Sr5Pt2N2 (Ima2) by ML-r2SCAN+rVV10 → states at the Fermi level 0.264 per eV per atom